Estimated by a model fitted to DFT

Task: estimate the ML-HSE06 result for a complex of lithium at a zinc site and sodium substituting for gallium in InGaZnO4 (P2/m) (an ordered alloy) (remark: shallow levels aren't counted).
Answer: thermodynamic charge transition level (0/-1) from the valence band 0.9 eV